Rough figures, taken from calculations and perturbed at random

β-Ga2O3, Be substitutional on Ga next to a Ca substitutional on Ga | approximate HSE06 (remark: the host may rearrange around Be_Ga–Ca_Ga(+1)) | binding energy (> 0 is attractive) for Be_Ga^{+1} + Ca_Ga^{0} -> (Be_Ga–Ca_Ga)^{+1}: 1.4 eV
wurtzite GaN (P63mc, hexagonal), Fe substitutional on Ga next to a Sn substitutional on Ga | approximate HSE06 | binding energy (> 0 is attractive) for Fermi level at the valence band maximum: 0.44 eV
4H-SiC, As substitutional on Si next to a P substitutional on C | approximate HSE06 (remark: As_Si–P_C(+2) can rearrange into a lower defect) | binding energy (> 0 is attractive) for Fermi level in the middle of the gap: -0.17 eV
molybdenite (MoS2) (P63/mmc, hexagonal), P substitutional on S next to a Ti substitutional on Mo | approximate HSE06 (remark: P_S–Ti_Mo(-3) may not be converged) | binding energy (> 0 is attractive) for P_S^{-1} + Ti_Mo^{-2} -> (P_S–Ti_Mo)^{-3}: -1.24 eV
monoclinic HfO2 (P21/c), Si on Hf's site next to Ti on Hf's site | approximate HSE06 | binding energy (> 0 is attractive) for neutral defects: 0.25 eV
corundum (Al2O3), Mg substitutional on Al next to an O vacancy | approximate HSE06 | binding energy (> 0 is attractive) for neutral defects: 4.44 eV
low quartz (SiO2), C substitutional on O next to a F substitutional on O | approximate HSE06 (remark: the host may rearrange around C_O–F_O(+3); C_O–F_O(+3) may not be converged) | binding energy (> 0 is attractive) for Fermi level at the valence band maximum: -1.33 eV
monoclinic ZrO2 (P21/c, monoclinic), Ca substitutional on Zr next to a Mg substitutional on Zr | approximate HSE06 (remark: the host may rearrange around Ca_Zr–Mg_Zr(0); the host may rearrange around Ca_Zr(0)) | binding energy (> 0 is attractive) for Ca_Zr^{0} + Mg_Zr^{0} -> (Ca_Zr–Mg_Zr)^{0}: 0.79 eV
diamond cubic Si (Fd-3m, cubic), Se substitutional next to an interstitial O atom | approximate HSE06 | binding energy (> 0 is attractive) for Fermi level in the middle of the gap: 0.58 eV
bixbyite In2O3 (Ia-3), Sn on In's site next to a vacancy of O | approximate HSE06 | binding energy (> 0 is attractive) for Sn_In^{+1} + V_O^{+1} + e⁻ -> (Sn_In–V_O)^{+1}: -0.09 eV
ordered Hf0.5Zr0.5O2 (Pc, monoclinic), C substitutional on O next to a Mg substitutional on Hf, ordered alloy phase | approximate HSE06 | binding energy (> 0 is attractive) for Fermi level at the conduction band minimum: -1.03 eV
zinc-blende GaAs (F-43m), Cu on Ga's site next to Te on As's site | approximate HSE06 | binding energy (> 0 is attractive) for Fermi level in the middle of the gap: 0.95 eV